Estimates, from a fitted model

compound | ML-estimated fundamental gap [eV]
TmK(PSe3)2: 2.08
Rb1.88Cs0.12SnI6: 1.35
Ba3Sb2Se9 (P21/c): 1.54
GaSb0.4As0.6: 0.80
CsCd4Ga5O12: 2.91
Tb2O2.97Se0.03: 4.40
Ca3LaSb3: 0.49
H6NO4V (P212121): 3.67
selenium disulfide: 2.21
SbOBr0.15I0.85: 2.15
CdSb4Pb2S9: 1.53
YSe2PO8: 5.35
Al0.2Zn0.8O (P63mc): 3.85
Bi1.24Sb0.76Te0.71Se2.29: 0.26
Si0.3Sn0.7BiTe3: 0.16
GaAs0.94P0.06: 1.46
MnCeSn2S6: 0.92
K3Li(MoO4)2: 4.55
CsFeCO4: 2.63
Ca3Ga2Ge3S12: 3.03
AgInGe0.9Sn0.1S4: 2.52
InPIrIO5: 2.39
Nb0.21Ti0.79S2: 0.44
PrSc3S6: 1.80
SrPbSO (Cmcm): 2.24
K7Cd3Ag3Te8: 2.00
YFeAsO: 0.32
Mg0.8Zn0.2In2Se2S2: 2.20
Ag2CeF2(SO3)2: 3.28
Ba0.431Eu0.57TiO2.87: 1.92
Tm4FeAs2S10: 1.27
Pt2CeIn0.99Al0.01Se5: 0.84